Surrogate-model predictions

HfO2 [Pca21], +3 state of the As_O-V_O pair, polar orthorhombic by ML-predicted r2SCAN → migration barrier 2.1 eV
4H-SiC, interstitial Mo, q = +2 by surrogate HSE06 → kinetic barrier to long-range diffusion 3.24 eV